compound	symmetry	theory	result
Mn$_{6}$PdSi	Pm$\bar{3}$	ML-DFT (r2SCAN)	bulk modulus B$_{0}$ 90 GPa
SrAg$_{2}$F$_{4}$	Cmmm	ML-r2SCAN0	formation energy per atom -2.5 eV per atom